Surrogate-model predictions

crystal & theory & remark & W_sep [J/m²] \\
\hline
Im-3m Ta(100)/C2/m Sr2Ru3O10(100) & surrogate r2SCAN+rVV10 & - & 3.98 \\
Pnnm InS(100)/P-4m2 Si3Ge(110) [diamond structure (100)] & surrogate r2SCAN+rVV10 & - & 0.94 \\
P63/mmc AuSn(10-10)/I4/mcm Zr2Si(101) & surrogate r2SCAN+rVV10 & - & 2.66 \\
P42/mnm RuO2(110)/Pnma FeB(110) & surrogate r2SCAN+rVV10 & - & 3.04 \\
Fm-3m Ag(111)/P63/mmc Hf(10-11) & surrogate r2SCAN+rVV10 & - & 3.01 \\
P63/mmc AgAlO2(10-10) on Pm-3m CsAu(110) & surrogate r2SCAN+rVV10 & - & 0.64 \\
P4/mmm MnPt(101)/Fd-3m ScNi2(110) & surrogate r2SCAN+rVV10 & - & 3.77 \\
Pm-3m LaPd3(110) on Cmcm BaZnOS(010) & surrogate r2SCAN+rVV10 & this method failed a lab check: work of separation & 1.22 \\
Pnma TiSi(001)/Fm-3m KCl(100) & surrogate r2SCAN+rVV10 & this method failed a lab check: work of separation & 0.46 \\
Pm-3m ScPt(110)/P6422 TaSi2(10-11) & surrogate r2SCAN+rVV10 & - & 3.16 \\
P42/mnm MoO2(101)/Pm-3m Ni3Si(110) & surrogate r2SCAN+rVV10 & - & 2.79 \\
P63/mmc Ta4AlC3(0001)/Cmc21 Si2N2O(110) & surrogate r2SCAN+rVV10 & this method failed a lab check: work of separation & 2.54 \\
P42/mnm MoO2(101)/P-3m1 TiSe2(0001) & surrogate r2SCAN+rVV10 & - & 0.66 \\
P6222 CrSi2(10-10)/R-3m KLuS2(0001) & surrogate r2SCAN+rVV10 & - & 0.39 \\
Fm-3m Pt(100)/Pm-3m ScAl3(110) & surrogate r2SCAN+rVV10 & - & 5.52 \\
R-3c RhF3(01-12)/Cmc21 Si2N2O(110) & surrogate r2SCAN+rVV10 & - & 2.31 \\
Im-3m Mo(100)/F-43m InP(110) & surrogate r2SCAN+rVV10 & this method failed a lab check: work of separation & 3.31 \\
R-3m Bi(01-15)/Fm-3m PrH2(111) & surrogate r2SCAN+rVV10 & - & 0.88 \\
Rh(001) on Si-ended Ti3SiC2(0001) (312 MAX structure) & surrogate r2SCAN+rVV10 & this method has passed no lab check, and failed one on pairs that react & 6.09 \\
Ti(0001)–Ca-terminated CaSnO3(010) interface & surrogate r2SCAN+rVV10 & this method failed a lab check: a work of adhesion's change between two substrates & 2.09 \\
P63/mcm Hf5Al3N(10-10)/P63/mmc Zr(0001) & surrogate r2SCAN+rVV10 & - & 3.43 \\
Pmmn TaNi3(001)/R-3m Pt2Te3(0001) & surrogate r2SCAN+rVV10 & - & 1.81 \\
Cmcm BaZnOS(011)/P-3m1 Ac2O3(0001) & surrogate r2SCAN+rVV10 & - & 0.85 \\
Fm-3m La(111)/Pm-3m CoGa(110) & surrogate r2SCAN+rVV10 & - & 2.77 \\